Machine-learning estimates, not calculations

Formula  Functional  Remark  Result
Fm-3m Au(111) on P6/mmm SrPd5(0001)  surrogate r2SCAN+rVV10  -  interface separation energy 2.85 J m-2
F-43m GaSb(100) on Fm-3m LaP(100)  surrogate r2SCAN+rVV10  -  interface separation energy 1.16 J m-2
Co₂AlSi₂(112̄0) [P3̄m1]/Tl₂PtCl₆(100) [Fm3̄m]  surrogate r2SCAN+rVV10  this method failed a lab check: work of separation  interface separation energy 0.51 J m-2
NdMg₂(111) [Fd3̄m]/Ca₂Pt₃O₈(0001) [R3̄m]  surrogate r2SCAN+rVV10  this method failed a lab check: work of separation  interface separation energy 2.92 J m-2
CoSi₂(111) [Fm3̄m]/BiI₃(0001) [R3̄]  surrogate r2SCAN+rVV10  this method failed a lab check: work of separation  interface separation energy 0.52 J m-2
Nb(111) [Im3̄m]/FePd(101) [P4/mmm]  surrogate r2SCAN+rVV10  -  interface separation energy 3.59 J m-2
NbBO₄(110) [I4₁/amd]/AcOBr(001) [P4/nmm]  surrogate r2SCAN+rVV10  -  interface separation energy 0.63 J m-2
CaO₂(001) [I4/mmm]/BaMg₂Sb₂(0001) [P3̄m1]  surrogate r2SCAN+rVV10  -  interface separation energy 2.29 J m-2
P4/nmm TaMoN(001) on Fm-3m ScN(100)  surrogate r2SCAN+rVV10  this method failed a lab check: work of separation  interface separation energy 4.04 J m-2
Nb₂Se(001) [C2/m]/Ta₅Ge₃(110) [I4/mcm]  surrogate r2SCAN+rVV10  -  interface separation energy 2.46 J m-2
NiAl(110) [Pm3̄m]/CoSi₂(110) [Fm3̄m]  surrogate r2SCAN+rVV10  -  interface separation energy 3.14 J m-2
Sn(101) [I4₁/amd]/Ge(111) [Fd3̄m]  surrogate r2SCAN+rVV10  this method failed a lab check: work of separation  interface separation energy 1.54 J m-2
Cu(001) coating on B-terminated NbB₂(0001) (aluminium diboride type)  surrogate r2SCAN+rVV10  this method has passed no lab check, and failed one on pairs that react  work of interfacial separation per unit area 3.47 J m-2
Pt₂Si(101) [I4/mmm]/CdSe(112̄0) [P6₃mc]  surrogate r2SCAN+rVV10  this method failed a lab check: work of separation  interface separation energy 1.21 J m-2
LiPb(112̄0) [R3̄m]/BaZnF₄(010) [Cmc2₁]  surrogate r2SCAN+rVV10  this method failed a lab check: work of separation  interface separation energy 0.56 J m-2
Ti(0001) on MoSi2(101) (molybdenum disilicide structure)  surrogate r2SCAN+rVV10  this method has passed no lab check, and failed one on pairs that react  work of interfacial separation per unit area 4.53 J m-2
Ti₃O(101̄0) [P3̄1c]/Sn(101) [I4₁/amd]  surrogate r2SCAN+rVV10  -  interface separation energy 2.75 J m-2
Fd-3m Ti2C(100) on Fm-3m NaCl(100)  surrogate r2SCAN+rVV10  this method failed a lab check: work of separation  interface separation energy 0.5 J m-2
HfSi₂(001) [Cmcm]/BaTiF₆(101̄0) [R3̄m]  surrogate r2SCAN+rVV10  this method failed a lab check: work of separation  interface separation energy 0.68 J m-2
WTe₂(001) [Pmn2₁]/Co(101̄0) [P6₃/mmc]  surrogate r2SCAN+rVV10  -  interface separation energy 1.13 J m-2
V₃Si(100) [Pm3̄n]/ErSb(100) [Fm3̄m]  surrogate r2SCAN+rVV10  -  interface separation energy 2.13 J m-2
CaWO₄(001) [I4₁/a]/TlCl(110) [Pm3̄m]  surrogate r2SCAN+rVV10  -  interface separation energy 0.34 J m-2
Fe₂B(001) [I4/mcm]/Ti₃SiC₂(0001) [P6₃/mmc]  surrogate r2SCAN+rVV10  -  interface separation energy 5 J m-2
AuSn(101̄1) [P6₃/mmc]/PbF₂(110) [Fm3̄m]  surrogate r2SCAN+rVV10  this method failed a lab check: work of separation  interface separation energy 0.47 J m-2